Estimates for ideal, clean interfaces

* Fm3̄m RbI(100) covered by R32 Ni₃Se₂(101̄1): ML-estimated r2SCAN+rVV10 (remark: this method failed a lab check: work of separation) work of separation 0.28 J/m²
* Fm3̄m AcH₂(111) covered by C2/m Pt₃Si(111̄): ML-estimated r2SCAN+rVV10 work of separation 2.84 J/m²
* P3̄m1 Ni₂In₃(011̄1) covered by Cmcm Hf₃AlN(010): ML-estimated r2SCAN+rVV10 work of separation 3.1 J/m²
* Cccm SrGa₂Te₄(110) covered by P4₂/mnm Ti₂N(110): ML-estimated r2SCAN+rVV10 (remark: this method failed a lab check: work of separation) work of separation 2.75 J/m²
* P3̄m1 CaMg₂N₂(101̄1) covered by Fm3̄m Ni(100): ML-estimated r2SCAN+rVV10 (remark: this method failed a lab check: work of separation) work of separation 1.25 J/m²
* R3̄ ZnSnF₆(112̄0) covered by R3̄c InF₃(011̄2): ML-estimated r2SCAN+rVV10 work of separation 1.02 J/m²
* I-42m V3S(110) on Pm-3m FeRh(100): ML-estimated r2SCAN+rVV10 work of separation 3.78 J/m²
* Cu(001) on TaC(110) (rock salt structure): ML-estimated r2SCAN+rVV10 (remark: this method has passed no lab check, and failed one on pairs that react) work of separation 3.67 J/m²
* Pm-3m TmIn3(111) on P63/mmc WSe2(0001): ML-estimated r2SCAN+rVV10 (remark: this method failed a lab check: work of separation) work of separation 0.55 J/m²
* P3₁21 AlAsO₄(0001) covered by Fm3̄m CoSi₂(111): ML-estimated r2SCAN+rVV10 (remark: this method failed a lab check: work of separation) work of separation 0.91 J/m²
* Fd3̄m LaNi₂(111) covered by P6/mmm CoSn(0001): ML-estimated r2SCAN+rVV10 work of separation 3.38 J/m²
* Pm3̄m LiTl(100) covered by Pa3̄ CoS₂(100): ML-estimated r2SCAN+rVV10 work of separation 1.51 J/m²